Predictions of a model fitted to DFT for materials that may not exist (not calculations):

We ran ML-r²SCAN on the NiAl–ZnO(10-10) interface and found that its interfacial energy per unit area (γ_int) is -0.63 J m-2.
We ran ML-r²SCAN on a dilute Zr dopant in Sn in No. 141 and found that its E_sol relative to the pure solute element is 0.24 eV.
When a dilute Al solute in Sb in R-3m is calculated with ML-r²SCAN+rVV10, the E_sol relative to the pure solute element is 0.34 eV.
We ran ML-r²SCAN with HSE06 band edges on Mg-site Ni (Ni_Mg) in calcium titanate-type MgAl2O4 (remark: further charges may be stable) and found that its charge-state transition level (0/−1) referenced to the VBM is 5.59 eV.
When AgMgScTe3 in No. 8 is calculated with ML-r²SCAN, the G-modulus is 15.0 GPa.
When Mg3Sn4S7 in R3 is calculated with ML-HSE, the estimated Eg is 1.90 eV.
When a native Te interstitial (Te_i) in ordered ZnTe0.75S0.25 in No. 160 is calculated with ML-HSE (remark: further charges may be stable), the charge-state transition level (+1/0) referenced to the VBM is 0.06 eV.
We ran ML-r²SCAN on Ag2SiP2 in I-42d and found that its formation energy per atom is -0.08 eV per atom.
We ran ML-r²SCAN+rVV10 with HSE06 band edges on Cd(0001) bonded to monazite-structured LaPO4(010) and found that its electron barrier height is 3.21 eV.
When Tl in Cu at 400 K is calculated with ML-r²SCAN, the free energy of solute segregation to grain boundaries is -0.77 eV.
We ran ML-RPBE on the (001) surface of LaWFeO6 in No. 4 and found that its O adsorption energy (RPBE) is 3.05 eV.
We ran ML-r²SCAN on Si0.48Y0.4Al0.12OxNy glass (N/(N+O) = 0.27) (remark: a learned potential made the glass) and found that its formation energy is -2.77 eV per atom.
When Au4BiTe3 in No. 221 is calculated with ML-HSE, the estimated Eg is 0.00 eV.
When In(101) bonded to ilmenite-structured MgTiO3(0001) is calculated with ML-r²SCAN+rVV10 (remark: this method failed a lab check), the W_sep is 0.66 J m-2.
We ran ML-r²SCAN on Ni2NbSn in No. 194 and found that its free-carrier plasma frequency is 2.72 eV.
When michenerite (BiPdTe) is calculated with ML-r²SCAN, the estimated Eg is 0.00 eV.